At the ML model of a learned potential level, amorphous Al85Si15 oxide shows a density of 2.83 g/cm^3.
At the ML-r²SCAN level, barium tetraphosphate (P1, No. 1) shows a ΔEf of -2.91 eV atom⁻¹.
According to ML-r²SCAN+rVV10, monolayer TiS3 on NiSi2(111) has an unrelaxed work of adhesion of 0.62 J m-2.
At the ML-r²SCAN+rVV10 level, BaWO4 (101) on top of RbTmO2 (0001) (remark: this method failed a lab check) shows a work of separation W_sep of 0.73 J m-2.
At the ML-HSE06 level, TlCuHg2Se2Br2 (R-3, No. 148) shows an electronic dielectric constant of 6.41.
At the ML-HSE06 with spin–orbit coupling level, the Al0.1875In0.8125P/InP0.6875As0.3125 heterojunction on InP(001) (remark: this method failed a lab check) shows a conduction band lineup (second layer measured from the first layer) of -0.40 eV.
According to ML-r²SCAN with HSE06's shift, amorphous Ge11Sb6Se59Te24 (remark: a learned potential made the glass; this method failed a lab check) has a predicted Eg (Tauc) of 1.09 eV.
At the ML-r²SCAN+rVV10 level, monolayer MoS2 supported on V (100) shows an unrelaxed work of adhesion of 4.63 J m-2.
According to ML-r²SCAN+rVV10, the (010) surface of Ba3GeSe4 (Pmn21) has an ionization potential (IP) of 4.29 eV.
According to ML-r²SCAN+rVV10 with HSE06 band edges, W2C (101)/NaH (100) (remark: this method failed a lab check) has a Schottky barrier to the conduction band of 1.20 eV.
According to ML-r²SCAN+rVV10, amorphous Si47Nb42Mg11 oxynitride with 35% N (remark: a learned potential made the glass) has a density of 3.88 g/cm^3.
At the ML-r²SCAN+rVV10 level, AlTlGa2As2P2 (I-42d, No. 122) (temperature: 300) shows a mean κ_lat at 300 K with no phonon–isotope scattering (r2SCAN phonon BTE) of 15.1 W m-1 K-1.
According to ML-r²SCAN with HSE06 band edges, a Vac_Li center in LiAuS2 (Pna21, No. 33) (in the growth that favours it most) (remark: further charges may be stable) has a defect formation enthalpy with the Fermi energy at midgap of 0.70 eV.
At the ML-r²SCAN+U level, a neutral O vacancy in Zn3Fe2Ru3Se3O18 (C2/c) (O-rich) shows an E_form of 2.78 eV.
At the ML-r²SCAN+rVV10 level, a CuAl3Te5(010) slab (P1, No. 1) shows a surface energy γ of 0.50 J m-2.
According to ML-r²SCAN with HSE06's shift, amorphous Ta60Nb31Si9 oxide (remark: a learned potential made the glass; this method failed a lab check) has a predicted Eg (Tauc) of 4.42 eV.